The numbers that follow are not calculations or measurements: all are machine-learned estimates of what the specified method would give. Some random noise has been added.

For the interface segregation energy of an interstitial Cu atom at the interface between Ti3Rh5 and Si(110) (remark: an idealized interface), estimated r2SCAN yields -1.5 eV.
Within estimated HSE06, the binding energy (cost of moving the two defects far apart, all species neutral) for the 1NN complex of P substituting for Se with substitutional Mn on the W site in monolayer WSe2 comes to 0.7 eV.
The segregation energy (negative when the best interface site is more stable than a site inside the semiconductor) obtained with estimated r2SCAN for the ZrGe2/Ge(001) heterointerface hosting substitutional Mg on the Ge site (remark: an idealized interface) is -2.4 eV.
Estimated r2SCAN work of separation (relaxed separated slabs minus the joined interface, per unit area, with the impurity on its preferred side) for the Sn(100)/Hf-ended aluminium diboride-type HfB2(0001) boundary decorated with S at 7.8 atoms per nm² (remark: not checked against measurements): about 0.36 J/m².
Density functional theory with estimated HSE06 puts the pair binding energy for the first-neighbour pair formed by interstitial N and substitutional F on the N site in wurtzite GaN (remark: all defects neutral) at about 3.9 eV.
The estimated r2SCAN segregation energy (final minus initial energy as the dopant leaves the semiconductor interior for the best interface site) for an interface between Sn and Si(001) containing one Pt atom in an interstitial position (remark: an idealized interface) is about -2.5 eV.
System: the Mo(110)-on-Si-ended CoSi(111) (FeSi structure) interface carrying 2.0 Si atoms per square nanometre (remark: this method has passed no lab check, and failed one on pairs that react); functional: estimated r2SCAN+rVV10; relaxed separation work: about 3.9 J/m2.
Entry for Fe on the Si sublattice directly beside one Ca atom in place of a host Si atom in SiGe, ordered as zinc blende (the real alloy is random): estimated HSE06 pair dissociation energy (energy needed to split the neutral pair into isolated neutral defects) = about 1.2 eV.
Applied to the Pd interstitial at the Si(111) face beneath a layer of Zr2Si (remark: an idealized interface), estimated r2SCAN gives the segregation energy (final minus initial energy as the dopant leaves the semiconductor interior for the best interface site) as about -1.8 eV.
Estimated HSE06 puts the neutral binding energy (referenced to the two isolated neutral defects, positive if pairing is favoured) for the nearest-neighbour pair of a single As vacancy and In on the B sublattice in zinc-blende BAs at 3.58 eV.
In this work, the neutral-pair binding energy (positive when the pair is more stable than its separate neutral parts) for the Zr_i defect and Se at a site normally held by As side by side in zinc-blende BAs at the estimated HSE06 level is 0.82 eV.
Modelling the 1NN complex of the Hf interstitial with Ge occupying one Cd site in zinc-blende CdTe with estimated HSE06, one finds that the defect-pair binding energy (all species neutral, positive for attraction) is 1.37 eV.
With exchange and correlation described by estimated HSE06, the interstitial trapping energy (energy before capture minus energy after, neutral charge states throughout) for the defect in germanium made by adding the C interstitial to a complex of one vacancy and one Sb on adjoining lattice sites is 3.7 eV.
Turning to a vacant site bordered by one In in substitutional positions in silicon with an interstitial Cu atom attached, the estimated HSE06 attachment energy (one extra neutral interstitial joining a neutral cluster, positive if bound) amounts to 2.7 eV.
